Estimated by a model fitted to DFT

Q: What does ML-predicted r²SCAN+rVV10 give for trigonal SiTe2 (0001) on a hexagonal Dy (0001) substrate?
A: The work per unit area to separate the interface into two free surfaces is 2.4 J m⁻².

Q: What does ML-predicted r²SCAN+rVV10 give for C2/m TaAs2(10-1) on I-42m Cu2CdSiTe4(001) (remark: this method failed a lab check: work of separation)?
A: The work per unit area to separate the interface into two free surfaces is 0.61 J m⁻².

Task: estimate the ML-predicted r²SCAN+rVV10 result for Im-3m V(110) on Pnnm PtGe2(101).
Answer: work per unit area to separate the interface into two free surfaces 3.83 J m⁻²

Q: What does ML-predicted r²SCAN+rVV10 give for La(001) on Sn-ended Zr2SnC(0001) (211 MAX structure) (remark: this method has passed no lab check, and failed one on pairs that react)?
A: The reversible work per unit area to separate the interface into two free surfaces is 2.7 J m⁻².

Task: estimate the ML-predicted r²SCAN+rVV10 result for Chevrel-phase Mo3Te4 (01-12) on an α-GaGeTe (0001) substrate (remark: this method failed a lab check: work of separation).
Answer: work per unit area to separate the interface into two free surfaces 0.19 J m⁻²

Task: estimate the ML-predicted r²SCAN+rVV10 result for wurtz-stannite AgCd2GaS4 (100) on a trigonal CaIr2P2 (10-10) substrate.
Answer: work per unit area to separate the interface into two free surfaces 1.34 J m⁻²

Task: estimate the ML-predicted r²SCAN+rVV10 result for β′-NbRu (101) on a cubic ScS (100) substrate.
Answer: work per unit area to separate the interface into two free surfaces 2.03 J m⁻²

Q: What does ML-predicted r²SCAN+rVV10 give for Pnma Sr3SiO(010) on Fm-3m TbN(100)?
A: The work per unit area to separate the interface into two free surfaces is 0.91 J m⁻².

Task: estimate the ML-predicted r²SCAN+rVV10 result for tetragonal FePt (001) on a hexagonal Hf5Si3 (0001) substrate.
Answer: work per unit area to separate the interface into two free surfaces 4.45 J m⁻²

Task: estimate the ML-predicted r²SCAN+rVV10 result for Pm-3m YZn(100) on I-42d CuGaS2(110) (remark: this method failed a lab check: work of separation).
Answer: work per unit area to separate the interface into two free surfaces 2.3 J m⁻²

Q: What does ML-predicted r²SCAN+rVV10 give for cubic LaH2 (110) on a Td-TaIrTe4 (001) substrate?
A: The work per unit area to separate the interface into two free surfaces is 0.97 J m⁻².

Q: What does ML-predicted r²SCAN+rVV10 give for delafossite PtCoO2 (0001) on an orthorhombic Ca2Sn (100) substrate (remark: this method failed a lab check: work of separation)?
A: The work per unit area to separate the interface into two free surfaces is 4.02 J m⁻².

Q: What does ML-predicted r²SCAN+rVV10 give for monoclinic HfTe3 (001) on a cubic CsCl (110) substrate (remark: this method failed a lab check: work of separation)?
A: The work per unit area to separate the interface into two free surfaces is 0.3 J m⁻².

Task: estimate the ML-predicted r²SCAN+rVV10 result for anti-ThCr2Si2-type Gd2BiO2 (001) on a rhombohedral NaRhO2 (10-14) substrate (remark: this method failed a lab check: work of separation).
Answer: work per unit area to separate the interface into two free surfaces 2.75 J m⁻²

Q: What does ML-predicted r²SCAN+rVV10 give for L12 VIr3 (111) on a fcc Au (100) substrate?
A: The work per unit area to separate the interface into two free surfaces is 3.29 J m⁻².

Task: estimate the ML-predicted r²SCAN+rVV10 result for tetragonal Ti5Se4 (100) on a D022 NbGa3 (101) substrate.
Answer: work per unit area to separate the interface into two free surfaces 1.38 J m⁻²